ML estimates for real and hypothetical materials.

LaAlO3/KNbO3 on NdScO3(001) by an ML model of a dielectric-dependent hybrid+SOC (remark: this method failed a lab check) → hole barrier from the first layer into the second -0.06 eV